Calculated results with some random noise added

With approximate HSE06, we obtain for N at an O site in polar orthorhombic HfO2 a transition level above valence band (+1/0) of 1.32 eV.